1. Pd6CuAl5 (Immm, #71): ML-DFT (r2SCAN) density 8.25 g/cm^3